Approximate values from a learned model for real and hypothetical materials (not simulated directly):

formula; space group; theory; resistivity at 300 K [μΩ cm]
LaRu2; Fd-3m; ML-DFT (r2SCAN); 85